We used a machine-learned model to estimate what the named method would give for every value below; these are not calculations or measurements. Some random noise has been added.

For a system consisting of the Cr_i defect attached to a cluster of four B substituted next to a vacancy in silicon, the ML-estimated HSE06 trapping energy (energy released when the neutral cluster binds one more neutral interstitial) is 2.33 eV.
The cumulative binding energy for a monovacancy with one Ga and one Zn substituted in its first shell in Si (Fd-3m) (remark: all defects neutral), according to ML-estimated HSE06, is 3.2 eV.
For substitutional Mn on the Ge site next to the Al-on-Ge substitution in germanium, the ML-estimated HSE06 pair stabilization energy (energy saved by combining two neutral defects into a neutral complex) is about 0.38 eV.
We consider one Co atom in an interstitial position next to Au at a site normally held by Si in silicon, for which the ML-estimated HSE06 defect binding energy (pair and separate parts all uncharged, positive means bound) is about 1.28 eV.
Note that the ML-estimated HSE06 binding energy of the added interstitial for C at an interstitial site added to a complex of one vacancy and four Te on adjoining lattice sites in Si (Fd-3m) (remark: all defects neutral) is 1.2 eV.
ML-estimated HSE06 | substitutional Sr on the Ge site and one Cd atom in place of a host Si atom on neighbouring sites in SiGe | pair binding strength (energy by which the neutral pair lies below its separate neutral constituents) | 1.3 eV
Density functional theory with ML-estimated HSE06 puts the binding energy (cost of moving the two defects far apart, all species neutral) for one Mo atom in an interstitial position and substitutional Co side by side in Ge at 2.2 eV.
ML-estimated HSE06 | an extra Ag atom between lattice sites added to a dopant-vacancy complex of composition Si3V in Ge (Fd-3m) (remark: all defects neutral) | interstitial trapping energy | about 3.9 eV
Here the neutral-pair binding energy for the nearest-neighbour pair of an extra Fe atom between lattice sites and one B atom in an interstitial position in SiGe is given by ML-estimated HSE06 as 2.56 eV.
As for the 1NN complex of B at an interstitial site with a single Mo atom replacing Si in Si, the complex binding energy (sum of the two neutral formation energies minus that of the neutral pair) with ML-estimated HSE06 comes out at 2.4 eV.
